Predictions of a model fitted to DFT (not simulated directly)

LaSb3O14P2 (space group No. 166) by ML-r²SCAN → r2SCAN high-frequency relative permittivity 3.2
GaMgAsS (space group No. 160) by ML-r²SCAN → static dielectric constant κ 10
I4/mmm TiH2(101) on C2/c LuNbO4(010) by ML-r2SCAN+rVV10 with HSE06 band edges (remark: this method failed a lab check) → electron Schottky barrier 0.6 eV
Hf2Ca4SeO7 (space group No. 31), vacancy on the oxygen sublattice, optimal growth conditions for forming the defect by ML-r2SCAN with HSE06 band edges (remark: further charges may be stable) → defect formation energy E^f for a mid-gap Fermi level 0.7 eV
film of Al(111) on LiNbO3(11−20) by ML-r2SCAN+rVV10 with HSE06 band edges → electron Schottky barrier 0.6 eV
amorphous Ta0.48Hf0.31Mg0.21O2.03 by ML-r2SCAN with HSE06's shift (remark: a learned potential made the glass; this method failed a lab check) → estimated Tauc gap 4.9 eV
copper hafnium oxide (Cu2Hf2O5) (space group No. 71) by ML-r²SCAN → high-frequency dielectric constant ε∞ 5.2
PdTa3S6 (space group P63/mcm) by ML-r²SCAN → bare plasma frequency ωpl 2.2 eV
Ga2PdNi2MgY3 (space group No. 38) by ML-r²SCAN → bulk elastic modulus 91 GPa
bilayer of RuOCl2 by ML-r2SCAN+rVV10 (remark: this method failed a lab check) → work of separation W_sep 0.27 J/m²
calcium silver chloride (CaAgCl3) (space group No. 161) by ML-r2SCAN+rVV10 → valence-band hole effective mass 5 mₑ
K2LiPt2O6 (space group C2/m) by ML-r²SCAN → bare plasma frequency ωpl 0.8 eV
intermetallic AlCo8NiIr10 (space group No. 194), (10-10) facet by ML-r²SCAN → Ead of F using r²SCAN -0.8 eV
intermetallic Zr2PtGa (space group No. 38) by ML-r²SCAN → formation energy per atom -0.9 eV atom⁻¹
MgTi2O10P2 (space group No. 14), oxygen self-interstitial by ML-HSE06 (remark: further charges may be stable) → (+/0) thermodynamic transition level above the valence band edge 2.0 eV
F-43m BN(110) on P42/mnm SnO2(110) by ML-r2SCAN+rVV10 with HSE06 band edges → band offset VBM(BN) − VBM(SnO2) 1.4 eV